# Neural-network predictions for materials that may not exist (not simulated directly)

At the ML-DFT-r2SCAN level, a neutral oxygen vacancy defect (v_O) in ThMn₈Os₈Pb₇O₄₈ (space group #163) (O-rich) shows a formation energy of 1.98 eV. At the ML-DFT-r2SCAN level, a neutral radium vacancy defect (v_Ra) in Ra₄Nb₂O₉ (space group #14) (Ra-rich) shows a formation energy of 7.43 eV. At the ML-DFT-r2SCAN level, a neutral nitrogen vacancy defect (v_N) in GdAl₂N₃ (space group #36) (N-rich) shows a formation energy of 4.63 eV. At the ML-r2SCAN+rVV10 level, a neutral lithium vacancy defect (v_Li) in Li₂Te₃O (space group #9) (Li-rich) shows a formation energy of 3.09 eV. According to ML-DFT-r2SCAN, a neutral selenium vacancy defect (v_Se) in Al₃Ga₃Ag₂As₄Se₄ (space group #61) (Se-rich) has a formation energy of 2.55 eV. According to ML-DFT-r2SCAN, a neutral lanthanum vacancy defect (v_La) in LaCuO₃ (space group #167) (La-rich) has a formation energy of 12.70 eV. At the ML-DFT-r2SCAN level, a neutral gallium vacancy defect (v_Ga) in La₃Ga₄ (space group #71) (Ga-rich) shows a formation energy of 1.80 eV. At the ML-DFT-r2SCAN level, a neutral gadolinium vacancy defect (v_Gd) in Zn₄InGdO₇ (space group #194) (Gd-rich) shows a formation energy of 13.35 eV. At the ML-DFT-r2SCAN level, a neutral Ru vacancy in RuSi (space group Pnma) (Ru-rich) shows a formation energy of 2.03 eV. At the ML-r2SCAN+rVV10 level, a neutral arsenic vacancy defect (v_As) in Al₃As (space group #129) (As-rich) shows a formation energy of 1.99 eV. At the ML-DFT-r2SCAN level, a neutral phosphorus vacancy defect (v_P) in Ca₂PO₃N (space group #62) (P-rich) shows a formation energy of 8.77 eV. At the ML-DFT-r2SCAN level, a neutral nitrogen vacancy defect (v_N) in Hf₆TiN₈ (space group #225) (N-rich) shows a formation energy of 3.78 eV.